# Estimates from a network trained on simulations

When a (111) slab of dicalcium silicate [No. 55] is calculated with ML-r2SCAN, the surface energy is 0.76 J/m2.